Surrogate-model predictions

| Crystal | Space group | Case | Functional | Migration barrier [eV] |
|---|---|---|---|---|
| 3C-SiC | No. 216 | niobium–vacancy pair moving on the silicon sublattice, 2- charge state | ML-predicted HSE | 3.97 |